amorphous As56Ge8Se36 | ML-HSE06 (remark: a learned potential made the glass) | estimated gap without tail states 1.92 eV